Surrogate-model predictions

Calculations on Pnma Co2Si(100) on F-43m GaN(100) with ML-predicted r²SCAN+rVV10 (remark: this method failed a lab check: work of separation) yield a work of separation of 3.95 J/m2.
Calculations on a SnSb2Te4(0001) (R-3m)/ZrO2(101) (P42/nmc) stack with ML-predicted r²SCAN+rVV10 yield a work of separation of 0.33 J/m2.
With ML-predicted r²SCAN+rVV10, we obtain for Cmcm BaPd(111) on Pm-3m YbIn(100) a work of separation of 1.8 J/m2.
Calculations on a TiAlN2(110) (P4/mmm) [rock salt (100)]/SrNbO3(010) (Pnma) stack with ML-predicted r²SCAN+rVV10 yield a work of separation of 3.24 J/m2.